Machine-learning estimates, not calculations

Formula; Functional; Remark; Work of separation (WoS) [J m⁻²]
cubic VTc(110) on tetragonal CsAuCl3(112); estimated r²SCAN+rVV10; this method failed a lab check: work of separation; 2.41